formula, symmetry, system, functional, remark, ionization potential [eV]
RbY2AgSe4, Cmcm, (010) surface, ML-DFT (r2SCAN), -, 2.73
monoclinic AgHgVO4(010), No. 15, -, ML-DFT (r2SCAN), -, 6.49
orthorhombic YMgInSe3(130), No. 63, -, ML-r²SCAN+rVV10, -, 4.85
tetragonal B2GaAlAs4(102), No. 121, -, ML-DFT (r2SCAN), -, 5.22
Sr2HfGeO6, I41/amd, (001) surface, ML-DFT (r2SCAN), -, 4.88
monoclinic AgZnInS3(001), No. 8, -, ML-r²SCAN+rVV10, -, 5.65
monoclinic Mg6Ti7MnSi2O28(101), No. 6, -, ML-r²SCAN+U, -, 7.16
rhombohedral CoFe5(PO4)6(01-12), No. 146, -, ML-DFT (r2SCAN), -, 7.47
rhombohedral Sc2Te2S(0001), No. 166, -, ML-r²SCAN+rVV10, -, 5.68
Fe2Te3O12, R-3, (01-12) surface, ML-r²SCAN+U+rVV10, -, 8.05
Na6GaP3, P-1, (100) surface, ML-DFT (r2SCAN), -, 2.80
monoclinic BAl2Sb3(010), No. 9, -, ML-r²SCAN+rVV10, -, 4.90
Ca6WO6F6, R-3, (0001) surface, ML-r²SCAN+rVV10, -, 6.27
orthorhombic Pb4Ti2Sb2O13(010), No. 44, -, ML-r²SCAN+rVV10, -, 6.21
monoclinic Cu5FeS4(001), No. 6, -, ML-r²SCAN+rVV10, -, 5.20
monoclinic LiVO2(OH)2(30-1), No. 15, -, ML-DFT (r2SCAN), -, 7.36
hexagonal ZnO(10-12), No. 180, -, ML-r²SCAN+rVV10, -, 5.68
monoclinic LaLuSiPb4Se9(111), No. 12, -, ML-r²SCAN+rVV10, -, 5.06
orthorhombic Cs2CaCl4(031), No. 55, -, ML-DFT (r2SCAN), -, 6.30
rhombohedral Rb2VCu7Si2O14(01-15), No. 160, -, ML-DFT (r2SCAN), -, 4.63
monoclinic YNdRhIrO6(101), No. 4, -, ML-DFT (r2SCAN), 4f levels left out, 3.83
YVS3, Pnma, (101) surface, ML-r²SCAN+rVV10, -, 5.28
triclinic C12H16N2O5(1-11), No. 2, -, ML-r²SCAN+rVV10, -, 5.66
orthorhombic CaSiO3(130), No. 63, -, ML-DFT (r2SCAN), -, 4.96